Approximate values: calculated results with some random noise added.

As for cubic GaP(110) grown on cubic Ca₃SnO(110), the conduction-band edge of GaP above that of Ca₃SnO with approximate r2SCAN+rVV10 with HSE06 band edges comes out at about -0.1 eV.
Approximate r2SCAN+rVV10 with HSE06 band edges predicts the conduction-band edge of CdTe above that of CaHI for cubic CdTe(100) grown on tetragonal CaHI(001) to be -1.1 eV.
As for hexagonal Na₃P(101̄0) grown on cubic BP(110), the conduction-band edge of Na₃P above that of BP with approximate r2SCAN+rVV10 with HSE06 band edges comes out at about -0.5 eV.
We consider R-3m CaGa2As2(10-14) on P4mm BaTiO3(100), for which the approximate r2SCAN+rVV10 with HSE06 band edges conduction-band edge of CaGa₂As₂ above that of BaTiO₃ is about 1.24 eV.
Within the approximate r2SCAN+rVV10 with HSE06 band edges approximation, the conduction-band edge of Ca₂Sn above that of CsAgO for Pnma Ca2Sn(101) on I4/m CsAgO(100) takes the value about 0.4 eV.
Density functional theory with approximate r2SCAN+rVV10 with HSE06 band edges puts the conduction-band edge of SnO₂ above that of FeSi for tetragonal SnO₂(100) grown on cubic FeSi(100) at about -0.53 eV.
